Estimates, from a fitted model

# ML-estimated heat of formation [eV/atom]
Mo3Sb3.1Te3.9: -0.23
CsTaO3: -2.87
TaAl2 (#194): -0.28
BiO3Rh: -1.12
Pr2Dy2Fe2Se2O7: -2.83
PtSi4: -0.25
MgBi2Se4: -0.61
Hf3P7 (#194): -0.94